Rough figures, taken from calculations and perturbed at random.

Note on Nb on Mo's site next to a vacancy of Mo in 2H-MoS2 (P63/mmc): complex binding energy (neutral pair from neutral constituents, positive if bound) with approximate DFT-HSE06 is about 0.47 eV.
Result for Cu-vacancy-assisted migration of Cu-site W in fcc Cu, approximate DFT-r2SCAN level, energy required to form a vacancy: 0.71 eV.
Next is Li hopping between interstitial positions in rutile GeO2 (singly positive), where approximate DFT-HSE06 puts the migration barrier along [0 0 1] at 0.3 eV.
The approximate DFT-HSE06 value of the impurity energy at the interface relative to the Si interior for an interstitial Cu atom at the GaP-on-Si(001) interface (1.69×10¹⁴ per cm²) is 0.06 eV.
Note on a Σ11(113) grain boundary in copper, modeled in a 3-fold cell with carbon in interstice 1 and host atoms replaced by carbon at the large-volume site and phosphorus at the small-volume site: ΔE_seg per defect with approximate DFT-r2SCAN is -0.6 eV.
For Fe_Ga or Fe_In at the In0.5Ga0.5P/GaAs(001) interface (1.56×10¹⁴ per cm²), the band offset shift (In0.5Ga0.5P − GaAs) expected from approximate DFT-r2SCAN is 0.0 eV.
Question: For a La atom occupying a Hf lattice site neighboring an interstitial F atom in monoclinic HfO2 (remark: F_i can rearrange into a lower defect), what is the complex binding energy (Fermi level at the conduction band minimum, positive if bound) in approximate DFT-HSE06? Answer: 0.48 eV.
For AuIn2 on Si(110) (remark: this method failed its lab check), the n-type Schottky barrier height expected from approximate r2SCAN with HSE06 band edges is 1.00 eV.
Approximate DFT-HSE06 puts the migration barrier along [0 0 1] for Ga hopping between interstitial positions in α-quartz GeO2 (triply positive) at about 0.09 eV.
At the approximate DFT-r2SCAN level, the diffusion barrier in the (0 1 0) plane (upper limit) for H hopping between interstitial positions in polar orthorhombic HfO2 (singly positive) is 0.63 eV.
Checked the approximate DFT-HSE06 metastable transition level ε(+3/+2) measured from the VBM for N on O's site next to Sn on Hf's site in monoclinic HfO2 (P21/c) and got 0.9 eV.
Question: For Ta migration by the vacancy mechanism in SnO2 (P42/mnm, rutile, on Sn's site, paired with a vacancy of Sn, charge -3), what is the max. E_TS over solute jumps in approximate DFT-r2SCAN? Answer: about 3.1 eV.
With the approximate DFT-r2SCAN functional, the three-dimensional migration energy for Co-vacancy-assisted migration of Co-site vanadium in fluorite-type CoSi2 (remark: The search reached its limit of time before it had tried every likely hop, so a lower path is likelier than usual) works out to 2.6 eV.
The approximate r2SCAN with HSE06 band edges number for the p-type Schottky barrier height of crystalline Ta3WC4/amorphous HfSiO4 (remark: a learned potential made the glass; doubtful) is about 4.0 eV.
Within approximate r2SCAN+rVV10 with HSE06 band edges, the p-type Schottky barrier height for the Pm-3m ScAl3(100)/P4_32_12 ZnP2(001) interface (remark: this method failed a lab check: a barrier's change between two metals on one substrate) comes to 1.83 eV.
